Estimates, from a fitted model

ML-estimated Young's modulus [GPa]:
Al0.8Co6.32W0.748Ru0.132 255
Hf0.37Nb0.63B2 541
LiGd6IO12 135
Mn4Al2Ge3SiCo 194
rhombohedral Ta0.54Al0.096Fe0.3Pd0.064 (R-3m, No. 166) 249
Sr1.9Ca0.1ZnO3 127
Cs2Ru5 50
cubic CeFe4N12 (Im-3, No. 204) 183